Rough figures, taken from calculations and perturbed at random

approximate HSE06 gives a Ga atom occupying a Si site paired with substitutional Sn on the Si sublattice in Si-I a binding energy (positive if they attract) (Ga_Si(-1) + Sn_Si(0) → Ga_Si–Sn_Si(-1)) of -0.27 eV.
approximate HSE06 predicts that the W-on-Hf substitution and Y substituting for Hf side by side in HfZrO4 (Pc) (an ordered alloy) has an association energy for W_Hf(-1) + Y_Hf(-1) → W_Hf–Y_Hf(-2) of -0.31 eV.